# Neural-network predictions for real and hypothetical materials

Within ML-r²SCAN, rhombohedral Sc3Hf7C9 [R-3m] is found to have a B_0 of 195 GPa. hexagonal Hf5Sn3 [P6_3/mcm] was studied in ML-r²SCAN, where its B_0 equals 123 GPa.